Machine-learning estimates, not calculations

Crystal	System	Theory	Remark	Result
3C-SiC	Mg on C's site next to interstitial Li	ML-estimated HSE06	shallow levels aren't counted	transition level above valence band (+3/+2) 0.09 eV
m-HfO2	Nb_Hf-P_O complex	ML-HSE06	shallow levels aren't counted	transition level above valence band (+2/0) 2.16 eV